Compound; Symmetry; Case; Method; Remark; Transition level above valence band (0/-1) [eV]
Cd4In8Ag8Te5S15; C2, #5; In-on-Ag antisite defect; ML-hybrid DFT (HSE06); further charges may be stable; 1.61
Mg2(BO3)F; Pnma, #62; Be on the B site; ML-hybrid DFT (HSE06); further charges may be stable; 1.25
CdZnGe2P4; I-4, #82; Li on the Cd site; ML-r²SCAN with HSE06 band edges; further charges may be stable; 0.01
BaZn2Si2O7; Cmcm, #63; K on the Ba site; ML-r²SCAN with HSE06 band edges; further charges may be stable; 1.33
BAl3Sb4; P-43m, #215; Sb monovacancy; ML-DD-RSH-CAM; further charges may be stable; 0.73
LiBaAs; P-6m2, #187; N on the As site; ML-r²SCAN+rVV10 with HSE06 band edges; further charges may be stable; 1.31
Ta2RuPtSn2; I-42d, #122; Ni on the Sn site; ML-DD-RSH-CAM; further charges may be stable; 0.54
BaS3 (barium trisulfide); P-421m, #113; H in an interstitial position; ML-hybrid DFT (HSE06); further charges may be stable; 1.14
Mg2GeO4 (magnesium orthogermanate); Imma, #74; Li on the Mg site; ML-r²SCAN with HSE06 band edges; further charges may be stable; 1.67
Mg2Cd2TeSe3; C2, #5; Li on the Mg site; ML-DD-RSH-CAM; further charges may be stable; 0.67
MgIn4As4Se; R3m, #160; As-on-Se antisite defect; ML-hybrid DFT (HSE06); further charges may be stable; 0.02
ZnRh2O4; Fd-3m; interstitial Cu; ML-DD-RSH-CAM; further charges may be stable; 3.69
CdZnAsF; P4/nmm, #129; Cd monovacancy; ML-hybrid DFT (HSE06); further charges may be stable; 0.06
Ti2Ir2GaSb; I-42d, #122; Ti monovacancy; ML-r²SCAN with HSE06 band edges; further charges may be stable; 0.36
CsHoZnSe3; Cmcm, #63; Cs monovacancy; ML-r²SCAN+rVV10 with HSE06 band edges; "further charges may be stable; 4f levels left out"; 0.23
Na3BP2; P21/c; Ce on Na's site; ML-hybrid DFT (HSE06); further charges may be stable; 2.24
Ca2TiSnSi2O10; P-1, #2; Pt on the Si site; ML-hybrid DFT (HSE06); further charges may be stable; 3.57
Al2SnO5; Cmcm, #63; H in an interstitial position; ML-DD-RSH-CAM; further charges may be stable; 6.16
ordered In0.5Ga0.5P; R3m, #160; C on the P site; ML-r²SCAN with HSE06 band edges; further charges may be stable; 0.03
InAs (indium arsenide); F-43m, #216; Mg on the In site; ML-hybrid DFT (HSE06); further charges may be stable; 0.02
TlP4N7; Pmn21, #31; Mn on the Tl site; ML-hybrid DFT (HSE06); further charges may be stable; 3.69
ordered Mg0.5Cd0.5Se; Cm, #8; Se monovacancy; ML-r²SCAN+rVV10 with HSE06 band edges; further charges may be stable; 2.62
BaSiO3 (barium metasilicate); P-1, #2; Si interstitial; ML-hybrid DFT (HSE06); further charges may be stable; 4.70
Sr2LiCsSb2; Cmce, #64; C on the Sb site; ML-DD-RSH-CAM; further charges may be stable; 1.25